Estimates, from a fitted model

# ML-estimated lattice thermal conductivity [W/(m K)]; ML-estimated atomic volume [Å³]; ML-estimated ΔH_f [eV/at.]; ML-estimated Debye temperature [K]; ML-estimated melting temperature T_m [kelvin]
Ga6NiOs: 1.88 16.81 -0.30 329 1103
Al3Os: 5.5 15.64 -0.48 436 1753
ScP0.88Ir0.12As: 4.55 17.52 -1.04 395 1488
SiTe3As: 0.97 29.5 -0.11 189 754
Ga3AgTe2As2: 2.29 25.8 -0.35 238 1154
CdInAgSe3: 0.83 27.6 -0.55 168 1170
CsCrTe2: 1.44 32.3 -0.75 176 1190
YIrSi2: 6.1 17.28 -0.97 332 2044